These calculated values have been blurred a little, so none is exact

4H-SiC (P63mc), Si on C's site next to interstitial H by approximate HSE06 -> energy gain upon Si_C(0) + H_i(-1) → Si_C–H_i(-1) 0.24 eV
BN (F-43m), Be migration by the interstitial mechanism, zinc-blende, charge +2 by approximate r2SCAN -> activation energy for migration (in all three dimensions) 2.1 eV
β-Si3N4 (P63/m), Al on Si's site next to a vacancy of N by approximate HSE06 -> +2/0 level, VBM-referenced 0.31 eV
monoclinic ZrO2 (P21/c), Si-on-Zr substitution and the Ga-on-Zr substitution on neighbouring sites by approximate HSE06 (remark: some electrons of Ga_Zr–Si_Zr(-3) may be the host's own; the host may rearrange around Ga_Zr–Si_Zr(-3)) -> -1/-3 level, VBM-referenced 5.16 eV
alpha-quartz SiO2, substitutional Zr on the Si sublattice beside Ga at a Si site by approximate HSE06 (remark: the host may rearrange around Ga_Si–Zr_Si(+1)) -> +1/0 charge-state transition energy above the VBM 0.33 eV
wurtzite ZnO, 1NN complex of Ag at a site normally held by Zn with a single Si atom replacing Zn by approximate HSE06 -> stabilization energy of the pair in Ag_Zn(0) + Si_Zn(+2) → Ag_Zn–Si_Zn(+2) 0.61 eV
Al2O3, mobile interstitial Sb in the +5 charge state, corundum by approximate r2SCAN (remark: In r2SCAN a form with the displaced host atom further from the guest, or the host further rearranged, lies up to 0.7 eV below the lowest compact form) -> migration enthalpy (in all three dimensions) 4.42 eV
β-Ga2O3, Li_Ga substitutional defect adjacent to N substituting for O by approximate HSE06 -> 0/-2 ionization level above the VBM 2.84 eV